Neural-network predictions for materials that may not exist (not simulated directly)

According to ML-HSE06, Zn4Al7Zr12HfPo7 (P4/nmm) has an estimated Eg of 0.00 eV.
According to ML-r2SCAN, a (0001) slab of Hg4Li5 (P-3m1) has a work function Φ of 3.17 eV.
At the ML-r2SCAN+rVV10 with HSE06 band edges level, RuIn3(100) on a Ca2Al2O5(110) substrate shows a valence band step from Ca2Al2O5 to RuIn3 of 2.45 eV.
At the ML-RPBE level, a (001) slab of CuAl2-type Cr2B shows a H adsorption energy (RPBE) of -0.86 eV.
At the ML-r2SCAN level, Bi2SmO4I (P4/mmm) (T = 300 K) shows a lattice thermal conductivity κ_pure of isotopically pure material of 5.6 W/(m K).
At the ML-r2SCAN with HSE06's shift level, Y0.51Zr0.38P0.11O1.8 glass (remark: a learned potential made the glass; this method failed a lab check) shows an estimated Tauc optical gap of 5.35 eV.
According to ML-r2SCAN, Fe at infinite dilution in omega-Hf has a solution energy relative to the elemental solute of 1.06 eV.
According to ML-r2SCAN, MgCd15Si16 (Cm) has a bulk modulus of 66 GPa.
According to an ML model of the study of adsorption in HSE06 (starting from r2SCAN+rVV10's structures), a (101) slab of AuCaGe (Pnma) has a HSE06-calculated oxygen adsorption energy ΔE_O of -0.41 eV.
At the ML-r2SCAN with hybrid band edges level, a-BeO0.61N0.26 deposited on Si3Ge (remark: a learned potential made the glass; this method failed a lab check) shows a conduction band step from Si3Ge to Be1O0.61N0.26 of 2.89 eV.
At the ML-r2SCAN+rVV10 level, the (103) surface of CdGa2Se4 (I-4) shows a specific surface energy of 0.67 J/m².
At the ML-r2SCAN level, a crystalline PtRe gate on a-ZrO2 (remark: a learned potential made the glass; this method failed a lab check) shows an effective work function (EWF) of 4.67 eV.
According to ML-r2SCAN+D3, Te0.44Se0.32Sb0.24 glass (remark: a learned potential made the glass) has a formation energy per atom of -0.03 eV atom⁻¹.
At the ML-r2SCAN+rVV10 level, Fm-3m Al(100) on Pm-3m ScF3(110) (remark: this method failed a lab check) shows an ideal work of separation (W_sep) of 0.44 J/m².
According to ML-HSE06 with spin–orbit coupling, the Hg0.1875Cd0.8125Se/MgS0.4375Se0.5625 heterojunction grown on AlAs(001) (remark: this method failed a lab check) has a valence band step from MgS0.4375Se0.5625 to Hg0.1875Cd0.8125Se of 1.24 eV.
At the ML-r2SCAN level, neutral Va_Al in AlCo4Fe (P4/nmm) (Al-rich regime) shows a formation energy of 2.75 eV.
According to ML-r2SCAN, a (201) slab of Au9Pt3La (C2/m) has a specific surface energy of 1.07 J/m².
At the ML-r2SCAN+rVV10 level, Se0.75Sn0.14Ge0.11 glass (remark: a learned potential made the glass) shows a formation energy per atom of -0.16 eV atom⁻¹.
At the ML-HSE06 with spin–orbit coupling level, the In0.9375Ga0.0625As/MgS0.625Se0.375 heterojunction grown on InAs(001) (remark: this method failed a lab check) shows a valence band step from MgS0.625Se0.375 to In0.9375Ga0.0625As of 1.74 eV.
At the ML-r2SCAN+rVV10 with HSE06 band edges level, Mo_As in As2Se2S (C2/m) (under the most favorable growth conditions for the defect) (remark: further charges may be stable) shows a formation energy with the Fermi level at midgap of 1.44 eV.
At the ML-r2SCAN level, amorphous Ni87Ti13 (remark: a learned potential made the glass) shows a density ρ of 8.43 g/cm^3.
At the ML-r2SCAN+rVV10 level, C10H6F3NO2S (P-1) shows a CBM effective mass of 7.1 m0.
According to ML-r2SCAN, HfSiOx glass (Hf:Si = 96:4) (remark: a learned potential made the glass) has a static dielectric constant ε0 of 18.5.
At the ML-r2SCAN+rVV10 level, Bi2SnGa2Rb6K3Sb4 (P-3m1) shows a bulk modulus of 16.1 GPa.
At the ML-r2SCAN level, amorphous SiO2/HfO2 with an oxide layer of Hf, at 3.6×10¹⁴ cations/cm² (remark: a learned potential made the glass; this method failed a lab check; the HfO2 is largely crystalline) shows a threshold voltage shift ΔVth of -0.171 V.
At the ML-r2SCAN with HSE06 band edges level, a SnP3/Ge(001) Schottky contact (remark: this method failed a lab check) shows an n-type Schottky barrier height of 0.37 eV.
According to ML-r2SCAN+rVV10, Ta0.83Ti0.17Ox glass (remark: a learned potential made the glass) has a formation energy per atom of -3.07 eV atom⁻¹.
At the ML-r2SCAN level, Cu3PtY4 (Pmm2) shows a formation energy of -0.53 eV atom⁻¹.
According to ML-r2SCAN+rVV10, RaKPS4 (Pnma) has a hole mass of 1.22 m0.
At the ML-r2SCAN level, InPbAgF6 (P4_2nm) shows a formation energy of -2.32 eV atom⁻¹.
At the ML-r2SCAN+rVV10 with HSE06 band edges level, the Rh2P(111)/YCuS2(001) interface (remark: this method failed a lab check) shows an n-type Schottky barrier height of 1.05 eV.
At the ML-DD-RSH-CAM level, Al_Mg in MgCu2PSe4 (Pmn2_1) (remark: further charges may be stable) shows a trap level Et − Ev (0/1+) of 1.72 eV.